Please note that all values here are machine-learned estimates of the indicated method's results, not actual calculations or measurements. Some random noise has been added.

The ML-estimated DFT-HSE06 number for the attachment energy (one extra neutral interstitial joining a neutral cluster, positive if bound) of a vacant site bordered by two Bi in substitutional positions in diamond-cubic Ge (Fd-3m) after capturing the H_i defect is about 1.89 eV.
The ML-estimated DFT-HSE06 prediction for the binding energy (isolated defects minus complex) for neutral defects of a silver–phosphorus defect pair (Ag<sub>Ge</sub>–P<sub>Si</sub>) in zincblende SiGe (alloy in an ordered configuration) is 1.63 eV.
Result for a cluster of two As substituted next to a vacancy in diamond-cubic Ge (Fd-3m) after capturing an extra nitrogen atom between lattice sites, ML-estimated DFT-HSE06 level, neutral-interstitial binding energy: about 2.0 eV.
[ML-estimated DFT-HSE06] The pair binding energy for neutral defects (energy released on pairing) for the platinum–fluorine complex (Pt_i–F_i) in α-Ge is about 1.2 eV.
Note on Na on Si's site next to Sc on Si's site in diamond cubic Si (Fd-3m): binding energy (positive if they attract) (between neutral defects) with ML-estimated DFT-HSE06 is 2.7 eV.
Density functional theory with ML-estimated DFT-HSE06 puts the binding energy for neutral pair from neutral constituents (positive means attraction) for the indium-nitrogen pair (In(Ge)–N(i)) in zinc-blende Si0.5Ge0.5 (an ordered alloy) at 1.09 eV.
If you need the complex binding energy (positive = bound) for neutral defects for the (C_Si–Nb_Si) defect complex in Si-I, ML-estimated DFT-HSE06 gives about 1.7 eV.
The ML-estimated DFT-HSE06 value of the binding energy E_b (neutral defects, energy released on pairing) for Pt on Si's site next to interstitial Cr in zinc-blende SiGe (F-43m, an ordered alloy) is about 1.4 eV.
ML-estimated DFT-HSE06 binding energy Eb (neutral pair from neutral constituents, positive means attraction) for interstitial F next to interstitial Ni in zinc-blende SiGe (F-43m, an ordered alloy): 0.9 eV.
Note on the S interstitial adjacent to a Sc dopant on a Ge site in zinc-blende Si0.5Ge0.5 (ordered alloy): binding energy of the complex (positive means attraction) for neutral pair from neutral constituents with ML-estimated DFT-HSE06 is about 2.69 eV.
What does ML-estimated DFT-HSE06 give for the total complex binding energy (summed formation energies of the neutral constituents minus that of the neutral cluster) of a complex of one vacancy and three S and one C on adjoining lattice sites in Si? 9.18 eV.
ML-estimated DFT-HSE06 predicts the pairing energy for neutral defects (positive if bound) for the Na-Ni pair (Na(i)–Ni(Si)) in zinc-blende SiGe (modeled as an ordered alloy) to be 1.3 eV.
The ML-estimated DFT-HSE06 number for the trapping energy (energy released when the neutral cluster binds one more neutral interstitial) of the defect in elemental silicon-I made by adding the zinc interstitial to a vacancy whose nearest neighbours include one As is about 5.0 eV.
